1. Rh (001) on a K2NiF4-structured Sr₂TiO₄ (001) substrate: ML-r2SCAN+rVV10 with HSE06 band edges electron barrier 0.82 eV
2. Mg (0001) on a C (001) (diamond type) substrate: ML-r2SCAN+rVV10 with HSE06 band edges electron barrier 4.31 eV
3. RuAl (110) on a SiC (110) (zinc blende type) substrate: ML-r2SCAN+rVV10 with HSE06 band edges electron barrier 0.68 eV
4. Au (001) on a Sr-terminated orthorhombic perovskite-structured SrHfO₃ (101) substrate: ML-r2SCAN+rVV10 with HSE06 band edges electron barrier 3.29 eV
5. Rh (111) on a M′-fergusonite-structured YTaO₄ (1̄11) substrate: ML-r2SCAN+rVV10 with HSE06 band edges electron barrier 2.27 eV
6. Pt3Sn(111) on YTaO4(010) (M′-fergusonite structure): ML-r2SCAN+rVV10 with HSE06 band edges electron barrier 1.62 eV
7. Ru (0001) on a rock salt-structured NaF (001) substrate: ML-r2SCAN+rVV10 with HSE06 band edges electron barrier 4.35 eV
8. Zr (0001) on a lithium niobate-structured LiTaO₃ (112̄0) substrate: ML-r2SCAN+rVV10 with HSE06 band edges electron barrier 0.86 eV
9. CuPd (110) on a fluorite-structured CdF₂ (111) substrate: ML-r2SCAN+rVV10 with HSE06 band edges electron barrier 0.77 eV
10. Pt₃Sn (111) on a zircon-structured YVO₄ (110) substrate: ML-r2SCAN+rVV10 with HSE06 band edges electron barrier 0.61 eV
11. Ni(111) on Ta2O5(110) (B-type pentoxide structure): ML-r2SCAN+rVV10 with HSE06 band edges electron barrier 1.87 eV
12. Ca(111) on CaWO4(112) (scheelite structure): ML-r2SCAN+rVV10 with HSE06 band edges electron barrier 0.68 eV
13. CuAu (101) on a Sr-terminated orthorhombic perovskite-structured SrSnO₃ (010) substrate: ML-r2SCAN+rVV10 with HSE06 band edges electron barrier 0.96 eV
14. Ga(010) on TeO2(101) (paratellurite structure): ML-r2SCAN+rVV10 with HSE06 band edges electron barrier 1.52 eV
15. Ni(111) on Zr-ended CaZrO3(010) (orthorhombic perovskite structure): ML-r2SCAN+rVV10 with HSE06 band edges electron barrier 2.45 eV
16. Os (0001) on a fluorite-structured SrF₂ (111) substrate: ML-r2SCAN+rVV10 with HSE06 band edges electron barrier 3.80 eV
17. Rh (111) on a wurtzite-structured AlN (101̄0) substrate: ML-r2SCAN+rVV10 with HSE06 band edges electron barrier 3.43 eV
18. Nb (110) on a baryte-structured BaSO₄ (001) substrate: ML-r2SCAN+rVV10 with HSE06 band edges electron barrier 2.93 eV
19. Pd (001) on an Al-terminated γ-LiAlO2-structured LiAlO₂ (101) substrate: ML-r2SCAN+rVV10 with HSE06 band edges electron barrier 3.73 eV
20. Ag (111) on a berlinite-structured GaPO₄ (011̄2) substrate: ML-r2SCAN+rVV10 with HSE06 band edges electron barrier 2.51 eV
21. Ag(111) on Sr-ended SrSnO3(010) (orthorhombic perovskite structure): ML-r2SCAN+rVV10 with HSE06 band edges electron barrier 1.04 eV
22. Sc(0001) on GeO2(0001) (quartz structure): ML-r2SCAN+rVV10 with HSE06 band edges electron barrier 0.74 eV
23. Cd (0001) on an Al₂O₃ (100) (β-gallia type) substrate: ML-r2SCAN+rVV10 with HSE06 band edges electron barrier 2.41 eV
24. Au (111) on an orthorhombic perovskite-structured LaGaO₃ (120) substrate: ML-r2SCAN+rVV10 with HSE06 band edges electron barrier 2.99 eV
25. Bi (0001) on a ZrO₂ (210) (polar orthorhombic hafnia type) substrate: ML-r2SCAN+rVV10 with HSE06 band edges electron barrier 2.22 eV
26. Al (001) on a Sr-terminated orthorhombic perovskite-structured SrHfO₃ (010) substrate: ML-r2SCAN+rVV10 with HSE06 band edges electron barrier 1.44 eV
27. Ru (0001) on an orthorhombic perovskite-structured CaTiO₃ (001) substrate: ML-r2SCAN+rVV10 with HSE06 band edges electron barrier 0.29 eV
28. Ir(111) on NaCl(001) (rock salt structure): ML-r2SCAN+rVV10 with HSE06 band edges electron barrier 3.63 eV
29. W (110) on a Li-terminated γ-LiAlO2-structured LiAlO₂ (101) substrate: ML-r2SCAN+rVV10 with HSE06 band edges electron barrier 2.01 eV
30. Au (001) on a Ca-terminated orthorhombic perovskite-structured CaSnO₃ (010) substrate: ML-r2SCAN+rVV10 with HSE06 band edges electron barrier 1.45 eV
31. CuAu (101) on a wurtzite-structured BeO (112̄0) substrate: ML-r2SCAN+rVV10 with HSE06 band edges electron barrier 5.47 eV
32. RuAl (110) on a Si₃N₄ (0001) (α-silicon nitride type) substrate: ML-r2SCAN+rVV10 with HSE06 band edges electron barrier 3.99 eV